Estimates, from a fitted model

# ML-estimated band gap [eV]; ML-estimated thermal conductivity [W/(m K)]; ML-estimated melting point [K]
RuTe0.1S1.8 is 1.29 12.0 1788
La3HgAlSe7 is 2.13 0.58 1437
Rb2Ce(AsS4)2 is 1.97 0.88 904
Nd2V2IO9 is 3.30 2.27 1697
Zn2MgGe2O7 is 4.86 4.32 1638
CsSc0.5In0.5P2H2O8 is 5.44 1.40 1152
Cs3SiTe3 is 2.45 0.53 930
Yb0.88Fe0.12TaO4 is 4.28 3.19 2161
Ca3Ta6Si4O26 is 4.58 2.62 1888
Cs3SnSI4Br is 1.99 0.273 723
Li0.89Ag0.11BiS2 is 1.00 0.73 1029
Ta2Co0.9Ni2.1O8 is 2.96 2.91 1883
AgBi3(ClO2)2 is 2.50 0.77 994
Sr2DySbO6 is 4.04 2.70 2453
DyTe5Zn2In is 1.18 0.96 1218
Na0.96K0.04CdAs is 0.52 1.51 1091